# Approximate values from a learned model for possibly hypothetical materials (not first-principles results)

Within ML-r2SCAN, Zn3GaAlSe6 (R3) is found to have an αe of 39.7 Å³ per formula unit.